crystal, symmetry, system, theory, result
Mg3In2P4(010) surface, "C2/c, monoclinic", -, ML-r2SCAN+rVV10, ionisation energy 5.0 eV
Ce2Ho3Sc5Tc5, Fmmm, -, ML-r²SCAN, shear modulus G 28 GPa
Hf4Nb2S2N4O5, "P-1, triclinic", -, ML-r²SCAN, predicted energy gap 1.6 eV
GdY3Cr4SiO20, "P4/nmm, tetragonal", temperature: 300, ML-r²SCAN, "lattice contribution to the thermal conductivity at 300 K (directional average, single isotope per element, r2SCAN + BTE) 2.0 W m-1 K-1"